These calculated values have been blurred a little, so none is exact

Within approximate HSE06, Zr on Y's site next to interstitial H in cubic Y2O3 is found to have a -1/-2 thermodynamic level (from VBM) of 5.34 eV.

Within approximate HSE06, Ta at a Mo site paired with a vacancy on the S site in molybdenite (MoS2) in P63/mmc is found to have a E_B (neutral) of 0.34 eV.

One B atom in place of a host Si atom paired with the H interstitial at nearest-neighbour distance in silicon was studied in approximate HSE06, where its equilibrium binding energy at the valence band's top equals 0.84 eV.

Cu_W with a neighbouring V_W in W in Im-3m (bcc) was studied in approximate r2SCAN, where its hopping barrier for long-range diffusion (in all three dimensions) equals 2.34 eV.

Within approximate HSE06, a nearest-neighbor pair of a V_Sb vacancy and Te replacing a Sb atom in zinc-blende GaSb in F-43m (remark: the host may rearrange around Te_Sb–v_Sb(+2); Te_Sb–v_Sb(0) can rearrange into a lower defect; the host may rearrange around Te_Sb–v_Sb(0); Te_Sb–v_Sb can rearrange into a lower defect) is found to have a location of ε(+2/0) above the valence band edge of 0.24 eV.

N on O's site next to a vacancy of Mg in rock-salt MgO was studied in approximate HSE06 (remark: N_O–v_Mg can rearrange into a lower defect), where its transition level above valence band (-1/-2) equals 2.27 eV.

Within approximate HSE06, the Al-on-Si substitution in the first coordination shell of the B_Si substitutional defect in α-quartz SiO2 (remark: the host may rearrange around Al_Si–B_Si(0)) is found to have a binding energy with pair and constituents neutral of 1.65 eV.

Within approximate HSE06, a N vacancy in β-Si3N4 is found to have a -2/-3 level, VBM-referenced of 5.23 eV.

La on Hf's site next to a vacancy of O in HfZrO4 in Pc (an ordered alloy) was studied in approximate HSE06, where its neutral complex dissociation energy equals 4.41 eV.

Within approximate HSE06, the S_O-S_O pair in β-Ga2O3 is found to have a binding energy (positive if they attract) (S_O(0) + S_O(+2) → S_O–S_O(+2)) of 1.33 eV.

Within approximate HSE06, Ca on Hf's site next to interstitial H in monoclinic HfO2 in P21/c is found to have a -1/-3 ionization level above the VBM of 4.36 eV.

The Ge_Pt-V_Pt pair in Pt in Fm-3m (fcc) was studied in approximate r2SCAN, where its long-range migration barrier (in all three dimensions) equals 0.58 eV.

The Be_Ga-P_N complex in wurtzite GaN in P63mc was studied in approximate HSE06 (remark: Be_Ga–P_N can rearrange into a lower defect), where its position of the +1/0 level above the VBM equals 0.72 eV.

Zn at an In site paired with a Zn atom occupying an In site in zinc-blende InP was studied in approximate HSE06 (remark: the host may rearrange around Zn_In–Zn_In(0)), where its binding energy (positive if they attract) (between neutral defects) equals 0.06 eV.

A nearest-neighbor pair of a silicon atom occupying a hafnium site and boron replacing a silicon atom in hafnon, HfSiO4 was studied in approximate HSE06, where its complex binding energy with E_F at the conduction band's bottom equals -0.56 eV.

A V_O vacancy next to a H_i interstitial in Si2N2O in Cmc21 was studied in approximate HSE06 (remark: the atom fills the vacancy), where its binding energy (positive if they attract) (v_O(0) + H_i(+1) → v_O–H_i(+1)) equals 0.66 eV.

The 1NN complex of Mg on the Zn sublattice with a single Zn vacancy in wurtzite ZnO in P63mc was studied in approximate HSE06, where its location of ε(+1/0) above the valence band edge equals 0.27 eV.

A nearest-neighbor pair of substitutional Sr on the Zr sublattice and N replacing an O atom in m-ZrO2 was studied in approximate HSE06, where its thermodynamic -1/-3 level above the valence band equals 3.05 eV.

The Mg_Cu-Na_Cu pair in Cu2O in Pn-3m was studied in approximate HSE06, where its binding energy (attraction positive) for Mg_Cu(+1) + Na_Cu(0) → Mg_Cu–Na_Cu(+1) equals 0.53 eV.

Within approximate HSE06, a complex of Li at a site normally held by Be and one H atom in an interstitial position at nearest-neighbour separation in wurtzite BeO is found to have a complex binding energy for total charge +1 of 0.45 eV.

A nearest-neighbor pair of rhenium at a tungsten site and carbon in place of one sulfur atom in bulk 2H-WS2 was studied in approximate HSE06 (remark: at or just beyond a band edge in HSE06), where its transition level above valence band (+1/0) equals -0.24 eV.

Ru on Ta moving with a neighbouring V_Ta in TaC in Fm-3m (rock-salt) was studied in approximate r2SCAN (remark: The lowest form has the vacancy as far from the guest as the definition allows, so they may repel, and be kept together only by the definition), where its rate-limiting migration barrier (in all three dimensions) equals 4.39 eV.

Si atom at an interstitial site in the 0 charge state in GaAs in F-43m (zinc-blende) was studied in approximate r2SCAN, where its energy barrier for diffusion (excluding formation) (in all three dimensions) equals 1.13 eV.

Within approximate r2SCAN, the +1 state of interstitially diffusing Ga in Al2O3 in C2/m (θ-phase) is found to have a migration energy (along [0 1 0]) of 0.3 eV.